Task: estimate the ML-DFT (r2SCAN) result for Sr3Zr2SiO9 (P-3m1) (at 300 K).
Answer: lattice thermal conductivity 4.3 W/(m K)